Machine-learning estimates

Formula & Method & Remark & Result \\
\hline
Al0.5Ga0.5As0.3125P0.6875/Si0.125Ge0.875 on InP(001) & ML-HSE06 + spin-orbit coupling & this method failed a lab check & valence band lineup (Al₀.₅Ga₀.₅As₀.₃₁₂₅P₀.₆₈₇₅ measured from Si₀.₁₂₅Ge₀.₈₇₅) -0.86 eV \\
In0.9375Ga0.0625As/Hg0.0625Zn0.5625Cd0.375Se0.9375Te0.0625 on MgSe(001) & ML-HSE06 + spin-orbit coupling & this method failed a lab check & valence band lineup (In₀.₉₃₇₅Ga₀.₀₆₂₅As measured from Hg₀.₀₆₂₅Zn₀.₅₆₂₅Cd₀.₃₇₅Se₀.₉₃₇₅Te₀.₀₆₂₅) 0.77 eV \\
In0.625Al0.375As0.875Sb0.125/In0.125Ga0.875As0.1875Sb0.8125 on GaSb(110) & ML-HSE06 + spin-orbit coupling & this method failed a lab check & valence band lineup (In₀.₆₂₅Al₀.₃₇₅As₀.₈₇₅Sb₀.₁₂₅ measured from In₀.₁₂₅Ga₀.₈₇₅As₀.₁₈₇₅Sb₀.₈₁₂₅) -0.53 eV \\
Si0.21875Ge0.78125/Si0.25Ge0.75 on Ge(001) & ML-HSE06 + spin-orbit coupling & this method failed a lab check & valence band lineup (Si₀.₂₁₈₇₅Ge₀.₇₈₁₂₅ measured from Si₀.₂₅Ge₀.₇₅) 0.02 eV \\
junction between Al₀.₄₃₇₅Ga₀.₅₆₂₅As₀.₄₃₇₅Sb₀.₅₆₂₅ and ZnₓMg₁₋ₓSe (x = 0.9375) (substrate: GaSb(110)) & ML-HSE06 + spin-orbit coupling & this method failed a lab check & valence band lineup (Al₀.₄₃₇₅Ga₀.₅₆₂₅As₀.₄₃₇₅Sb₀.₅₆₂₅ measured from Zn₀.₉₃₇₅Mg₀.₀₆₂₅Se) 1.03 eV \\
junction between Si₀.₇₁₈₇₅Ge₀.₁₈₇₅Sn₀.₀₉₃₇₅ and In₀.₁₂₅Ga₀.₈₇₅As₀.₅₆₂₅P₀.₄₃₇₅ (substrate: Si₀.₂₅Ge₀.₇₅(001)) & ML-HSE06 + spin-orbit coupling & this method failed a lab check & valence band lineup (Si₀.₇₁₈₇₅Ge₀.₁₈₇₅Sn₀.₀₉₃₇₅ measured from In₀.₁₂₅Ga₀.₈₇₅As₀.₅₆₂₅P₀.₄₃₇₅) 0.26 eV \\
junction between InₓAl₁₋ₓP (x = 0.6875) and Hg₀.₃₇₅Zn₀.₆₂₅S₀.₅Se₀.₅ (substrate: GaAs(001)) & ML-HSE06 + spin-orbit coupling & this method failed a lab check & valence band lineup (In₀.₆₈₇₅Al₀.₃₁₂₅P measured from Hg₀.₃₇₅Zn₀.₆₂₅S₀.₅Se₀.₅) 0.20 eV \\
junction between AlSb and Hg₀.₅₆₂₅Zn₀.₄₃₇₅S₀.₃₇₅Te₀.₆₂₅ (substrate: GaSb(110)) & ML-HSE06 + spin-orbit coupling & this method failed a lab check & valence band lineup (AlSb measured from Hg₀.₅₆₂₅Zn₀.₄₃₇₅S₀.₃₇₅Te₀.₆₂₅) 0.33 eV \\
junction between ZnₓMg₁₋ₓSe (x = 0.5625) and In₀.₂₅Al₀.₇₅As₀.₃₇₅Sb₀.₆₂₅ (substrate: GaSb(110)) & ML-HSE06 + spin-orbit coupling & this method failed a lab check & valence band lineup (Zn₀.₅₆₂₅Mg₀.₄₃₇₅Se measured from In₀.₂₅Al₀.₇₅As₀.₃₇₅Sb₀.₆₂₅) -1.39 eV \\
In0.5Ga0.5P/In0.125Al0.1875Ga0.6875As on GaAs(001) & ML-HSE06 + spin-orbit coupling & this method failed a lab check & valence band lineup (In₀.₅Ga₀.₅P measured from In₀.₁₂₅Al₀.₁₈₇₅Ga₀.₆₈₇₅As) -0.43 eV \\
junction between Al₀.₅₆₂₅Ga₀.₄₃₇₅As₀.₆₈₇₅P₀.₃₁₂₅ and Al₀.₇₅Ga₀.₂₅As₀.₆₈₇₅Sb₀.₃₁₂₅ (substrate: Ge(110)) & ML-HSE06 + spin-orbit coupling & this method failed a lab check & valence band lineup (Al₀.₅₆₂₅Ga₀.₄₃₇₅As₀.₆₈₇₅P₀.₃₁₂₅ measured from Al₀.₇₅Ga₀.₂₅As₀.₆₈₇₅Sb₀.₃₁₂₅) -0.60 eV \\
junction between InSb and GaAs₁₋ₓSbₓ (x = 0.9375) (substrate: InAs₀.₅Sb₀.₅(001)) & ML-HSE06 + spin-orbit coupling & this method failed a lab check & valence band lineup (InSb measured from GaAs₀.₀₆₂₅Sb₀.₉₃₇₅) 0.02 eV \\
junction between InAs₁₋ₓPₓ (x = 0.0625) and In₀.₁₈₇₅Al₀.₆₈₇₅Ga₀.₁₂₅As (substrate: InP(001)) & ML-HSE06 + spin-orbit coupling & this method failed a lab check & valence band lineup (InAs₀.₉₃₇₅P₀.₀₆₂₅ measured from In₀.₁₈₇₅Al₀.₆₈₇₅Ga₀.₁₂₅As) 0.37 eV \\
junction between Si and GaAs (substrate: AlP(001)) & ML-HSE06 + spin-orbit coupling & this method failed a lab check & valence band lineup (Si measured from GaAs) -0.45 eV \\
junction between Si and Si₁₋ₓGeₓ (x = 0.25) (substrate: Si₀.₆₅₆₂₅Ge₀.₃₄₃₇₅(001)) & ML-HSE06 + spin-orbit coupling & this method failed a lab check & valence band lineup (Si measured from Si₀.₇₅Ge₀.₂₅) -0.12 eV \\
In0.1875Ga0.8125As/AlAs0.9375Sb0.0625 on InP(001) & ML-HSE06 + spin-orbit coupling & this method failed a lab check & valence band lineup (In₀.₁₈₇₅Ga₀.₈₁₂₅As measured from AlAs₀.₉₃₇₅Sb₀.₀₆₂₅) 0.42 eV \\
junction between ZnₓCd₁₋ₓSe (x = 0.875) and Al₀.₅₆₂₅Ga₀.₄₃₇₅As₀.₆₈₇₅P₀.₃₁₂₅ (substrate: ZnS₀.₅Te₀.₅(001)) & ML-HSE06 + spin-orbit coupling & this method failed a lab check & valence band lineup (Zn₀.₈₇₅Cd₀.₁₂₅Se measured from Al₀.₅₆₂₅Ga₀.₄₃₇₅As₀.₆₈₇₅P₀.₃₁₂₅) -0.58 eV \\
junction between Bi₁₋ₓGeₓ (x = 0.15625) and Si (substrate: Ge(001)) & ML-HSE06 + spin-orbit coupling & this method failed a lab check & valence band lineup (Bi₀.₈₄₃₇₅Ge₀.₁₅₆₂₅ measured from Si) 1.15 eV \\
junction between AlₓGa₁₋ₓN (x = 0.125) and Mg₀.₂₅Cd₀.₀₆₂₅Zn₀.₆₈₇₅O (substrate: ZnO(0001)) & ML-HSE06 + spin-orbit coupling & this method failed a lab check & valence band lineup (Al₀.₁₂₅Ga₀.₈₇₅N measured from Mg₀.₂₅Cd₀.₀₆₂₅Zn₀.₆₈₇₅O) 0.11 eV \\
junction between Zn₀.₁₈₇₅Mg₀.₈₁₂₅Se₀.₉₃₇₅Te₀.₀₆₂₅ and In₀.₉₃₇₅Ga₀.₀₆₂₅As₀.₁₈₇₅P₀.₈₁₂₅ (substrate: InP(001)) & ML-HSE06 + spin-orbit coupling & this method failed a lab check & valence band lineup (Zn₀.₁₈₇₅Mg₀.₈₁₂₅Se₀.₉₃₇₅Te₀.₀₆₂₅ measured from In₀.₉₃₇₅Ga₀.₀₆₂₅As₀.₁₈₇₅P₀.₈₁₂₅) -1.01 eV \\
junction between Zn₀.₅₆₂₅Cd₀.₄₃₇₅S₀.₃₁₂₅Se₀.₆₈₇₅ and In₀.₁₈₇₅Ga₀.₈₁₂₅As₀.₂₅P₀.₇₅ (substrate: GaAs₀.₈₇₅Sb₀.₁₂₅(001)) & ML-HSE06 + spin-orbit coupling & this method failed a lab check & valence band lineup (Zn₀.₅₆₂₅Cd₀.₄₃₇₅S₀.₃₁₂₅Se₀.₆₈₇₅ measured from In₀.₁₈₇₅Ga₀.₈₁₂₅As₀.₂₅P₀.₇₅) -0.73 eV \\
junction between InₓGa₁₋ₓAs (x = 0.8125) and InₓAl₁₋ₓAs (x = 0.75) (substrate: In₀.₂₅Al₀.₇₅As(001)) & ML-HSE06 + spin-orbit coupling & this method failed a lab check & valence band lineup (In₀.₈₁₂₅Ga₀.₁₈₇₅As measured from In₀.₇₅Al₀.₂₅As) 0.15 eV \\
junction between In₀.₂₅Ga₀.₇₅As₀.₄₃₇₅P₀.₅₆₂₅ and AlAs₁₋ₓPₓ (x = 0.5) (substrate: GaAs₀.₅₆₂₅P₀.₄₃₇₅(110)) & ML-HSE06 + spin-orbit coupling & this method failed a lab check & valence band lineup (In₀.₂₅Ga₀.₇₅As₀.₄₃₇₅P₀.₅₆₂₅ measured from AlAs₀.₅P₀.₅) 0.66 eV \\
junction between In₀.₇₅Al₀.₂₅As₀.₈₇₅Sb₀.₁₂₅ and Al₀.₀₆₂₅Ga₀.₉₃₇₅As₀.₀₆₂₅Sb₀.₉₃₇₅ (substrate: GaSb(001)) & ML-HSE06 + spin-orbit coupling & this method failed a lab check & valence band lineup (In₀.₇₅Al₀.₂₅As₀.₈₇₅Sb₀.₁₂₅ measured from Al₀.₀₆₂₅Ga₀.₉₃₇₅As₀.₀₆₂₅Sb₀.₉₃₇₅) -0.49 eV \\
junction between HgₓCd₁₋ₓTe (x = 0.25) and HgₓMg₁₋ₓTe (x = 0.3125) (substrate: CdTe(001)) & ML-HSE06 + spin-orbit coupling & this method failed a lab check & valence band lineup (Hg₀.₂₅Cd₀.₇₅Te measured from Hg₀.₃₁₂₅Mg₀.₆₈₇₅Te) 0.37 eV \\
junction between InₓAl₁₋ₓAs (x = 0.75) and In₀.₀₆₂₅Ga₀.₉₃₇₅As₀.₃₁₂₅Sb₀.₆₈₇₅ (substrate: In₀.₃₇₅Al₀.₆₂₅As(001)) & ML-HSE06 + spin-orbit coupling & this method failed a lab check & valence band lineup (In₀.₇₅Al₀.₂₅As measured from In₀.₀₆₂₅Ga₀.₉₃₇₅As₀.₃₁₂₅Sb₀.₆₈₇₅) -0.70 eV \\
junction between InₓAl₁₋ₓAs (x = 0.1875) and InSb (substrate: AlAs(001)) & ML-HSE06 + spin-orbit coupling & this method failed a lab check & valence band lineup (In₀.₁₈₇₅Al₀.₈₁₂₅As measured from InSb) -1.77 eV \\
junction between Si₁₋ₓGeₓ (x = 0.4375) and GaAs₀.₁₂₅P₀.₅Sb₀.₃₇₅ (substrate: Ge(110)) & ML-HSE06 + spin-orbit coupling & this method failed a lab check & valence band lineup (Si₀.₅₆₂₅Ge₀.₄₃₇₅ measured from GaAs₀.₁₂₅P₀.₅Sb₀.₃₇₅) -0.08 eV \\
junction between InₓAl₁₋ₓN (x = 0.0625) and AlₓGa₁₋ₓN (x = 0.5625) (substrate: Al₀.₈₁₂₅Ga₀.₁₈₇₅N(0001)) & ML-HSE06 + spin-orbit coupling & this method failed a lab check & valence band lineup (In₀.₀₆₂₅Al₀.₉₃₇₅N measured from Al₀.₅₆₂₅Ga₀.₄₃₇₅N) -0.20 eV \\
In0.1875Ga0.8125As0.625P0.375/GaP on GaAs(001) & ML-HSE06 + spin-orbit coupling & this method failed a lab check & valence band lineup (In₀.₁₈₇₅Ga₀.₈₁₂₅As₀.₆₂₅P₀.₃₇₅ measured from GaP) 0.15 eV \\
junction between InₓAl₁₋ₓAs (x = 0.375) and InAs (substrate: In₀.₅₆₂₅Ga₀.₄₃₇₅As(001)) & ML-HSE06 + spin-orbit coupling & this method failed a lab check & valence band lineup (In₀.₃₇₅Al₀.₆₂₅As measured from InAs) -0.40 eV \\
Si0.75Ge0.25/Al0.1875Ga0.8125As on GaAs(110) & ML-HSE06 + spin-orbit coupling & this method failed a lab check & valence band lineup (Si₀.₇₅Ge₀.₂₅ measured from Al₀.₁₈₇₅Ga₀.₈₁₂₅As) 0.20 eV \\